Estimates, from a fitted model

# ML-estimated compression modulus [gigapascals]; ML-estimated thermal conductivity [W/m·K]
Dy$_{3}$Al$_{5}$O$_{12}$ 189 9.2
YSbF$_{8}$ 33.4 2.02
Mg$_{0.93}$Fe$_{0.07}$O 165 11.3
Sr2CaCu2(LaO4)2 112 2.56
rhombohedral Sr$_{3}$Ga$_{2}$O$_{6}$ (R-3c) 109 2.75
RuIn$_{2.975}$Al$_{0.025}$ 83 2.84
Cd2.2Zn0.8As2 58 1.41
Be$_{3}$Ga$_{2}$Sn$_{6}$O$_{18}$ 196 6.9
LaFe$_{2}$ 76 8.1
Lu2Te3 39.4 1.87
K$_{1.56}$Na$_{0.44}$MgC$_{2}$O$_{6}$ 55 2.09
Na$_{8}$Al$_{2}$O$_{7}$ 61 3.18
Ni$_{0.8}$Pd$_{0.2}$H 172 37.1
CrRuCoMn 172 19.5
iron(III) iodide 12.8 1.11
VBMo 276 46.0
Sr3Al2Cl2S5 43.2 1.18
Nb$_{3}$AgCu$_{4}$O$_{12}$ 99 1.97
Nb$_{2}$Ge$_{0.9}$Sn$_{0.1}$N 212 22.1
NiK2SO5 45.6 2.48
potassium calcium fluoride 50 4.44
In2FeTe4 29.3 1.67
Gd$_{0.8}$Nd$_{0.2}$ 35.5 7.0
Er4Cd2Sn3Se3S8 56 0.90